Machine-learning estimates for materials that may not exist:

formula	symmetry	theory	absorptive part ε$_2$ of the interband dielectric function averaged from 800 to 2500 nm
Ba$_4$YIn$_7$Ga$_6$Sn$_2$	Fmmm	ML-r2SCAN	48.7
Hf-Pt-Be compound HfPtBe	P$\bar{3}$m1	ML-r2SCAN	36.6
Ba-Au-Al compound BaAu$_2$Al$_2$	I4/mmm	ML-r2SCAN	28.9
Zr$_5$Al$_2$Zn$_{18}$Sn$_6$W$_2$	P1	ML-r2SCAN	37.3
Hf-Ir compound HfIr$_8$	I4/mmm	ML-r2SCAN	78.8
La-Ga-Mg compound LaGaMg$_2$	P4/mmm	ML-r2SCAN	35.4
Ca-Mg-Sc-Ir compound Ca$_5$Mg$_3$Sc$_2$Ir$_5$	R$\bar{3}$	ML-r2SCAN	36.2
V-Re-Ni compound V$_6$ReNi	Pm$\bar{3}$	ML-r2SCAN	72.8
lanthanum indium silicide (La$_3$In$_2$Si$_4$)	C2/m	ML-r2SCAN	39.2
Sr2GaPd4Bi3	P-4m2	ML-r2SCAN+rVV10	30.6
Pu-Ta-Ru compound PuTa$_2$Ru$_3$	P$\bar{3}$m1	ML-r2SCAN	43.1
Ba-Sc-Y compound Ba$_2$ScY	Amm2	ML-r2SCAN	31.1